Formula & Space group & Case & Functional & Remark & Result \\
\hline
Mn$_{2}$PtO$_{6}$ & P321 & - & ML-r2SCAN+U & without LO-TO splitting & highest Γ-point phonon frequency 720 1/cm \\
ScAsO$_{4}$ & P2$_{1}$/c & - & ML-r2SCAN, quasi-harmonic to first order & - & r2SCAN-calculated average linear thermal expansivity at T = 300 K 4.8 ppm/K \\
Sb30H22B8S2 & P2/m & - & ML-r2SCAN+rVV10 & - & hole effective mass 0.60 m_0 \\
LiHoSe$_{2}$ & R$\bar{3}$m & - & ML-HSE06 & - & electronic dielectric constant 5.88 \\
Cu2HgSiSeS3 & Cm & - & ML-r2SCAN & without LO-TO splitting & highest Γ-point phonon frequency 494 1/cm \\
amorphous Sn–Si–Se (50 at.% Sn, 19 at.% Si and 31 at.% Se) & - & - & ML-r2SCAN & a learned potential made the glass & total dielectric constant (electronic + ionic) 23.7 \\
(10$\bar{1}$7) Sn$_{2}$Sb$_{4}$Te$_{7}$Se surface & R$\bar{3}$m & from the bulk band edges & ML-r2SCAN+rVV10 & - & ionization energy 4.45 eV \\
C$_{3}$H$_{9}$ClN$_{2}$O$_{2}$ & P2$_{1}$ & - & ML-HSE06 & - & estimated band gap 6.59 eV \\